Predictions of a model fitted to DFT for known or invented materials (not calculations):

| Crystal | Space group | Theory | Root mean square (RMS) electron velocity on the Fermi surface [×10⁵ m/s] |
|---|---|---|---|
| CrFeSi10Ru12 | Cmmm | ML-r2SCAN | 5.33 |